Rough figures, taken from calculations and perturbed at random

Q: What does approximate HSE06 give for In substituting for Hf in the first coordination shell of one Sc atom in place of a host Hf atom in monoclinic HfO2 (space group P21/c) (remark: the host may rearrange around In_Hf–Sc_Hf(+1))?
A: The +1/0 charge-state transition energy above the VBM is 0.14 eV.